Estimates, from a fitted model

# ML-estimated band gap E_g [electron-volts]; ML-estimated average volume per atom [Å³]; ML-estimated static dielectric constant; ML-estimated thermal conductivity k [W/(m K)]; ML-estimated T_m [K]
CuGa$_{0.18}$In$_{0.82}$Te$_2$: 1.0, 29, 12.3, 3.14, 1043
Sr$_2$Os$_2$O$_7$: 0.22, 12.9, 24.4, 3.45, 1760
Ba$_{1.6}$Ca$_{0.4}$GeTe$_2$S$_2$: 1.6, 31, 12.7, 0.69, 1353
Cu$_{0.98}$Zn$_{0.02}$InTe$_2$: 1.0, 29, 12.3, 4.18, 1063
Hf$_{0.06}$Zr$_{0.94}$S$_2$: 1.8, 23, 30.3, 6.6, 1651
Gd$_{0.57}$Tb$_{0.43}$AsO$_4$: 5.4, 13.5, 10.4, 6.2, 1832
GaSeI$_3$O$_2$: 2.3, 31, 6.6, 0.98, 621
SmFeTeO: 1.1, 19.5, 18.0, 2.29, 1729
Cu2Nb4O11: 1.9, 11.9, 25.9, 2.28, 1534
Sr$_3$Si$_2$O$_5$F$_4$: 7.4, 14.0, 8.1, 1.84, 1645
Rb12Cd5I22: 3.7, 46, 5.9, 0.493, 710
Sr2Bi2S3O2: 1.8, 23, 41.8, 1.14, 1323
NbCu3S3.91Se0.09: 2.6, 20, 6.2, 3.77, 1414
Cs$_{0.75}$Rb$_{0.25}$CdSb: 0.45, 36, 14.7, 0.82, 993
Hg3Ge3AsSe4I7: 1.7, 33, 18.2, 0.360, 651
Te$_{0.4}$S$_{0.6}$: 1.7, 27, 16.7, 1.60, 554